Estimated by a model fitted to DFT

c-BN, Na-on-B substitution directly beside Si occupying one B site by ML-HSE06 (remark: shallow levels aren't counted) -> E(0/-1) − E_VBM 1.55 eV